Estimated by a model fitted to DFT

According to ML-estimated HSE06, substitutional Y on the Hf site paired with the Fe_Hf substitutional defect at nearest-neighbour distance in monoclinic HfO2 has an association energy for Fe_Hf(+1) + Y_Hf(0) → Fe_Hf–Y_Hf(+1) of 0.48 eV.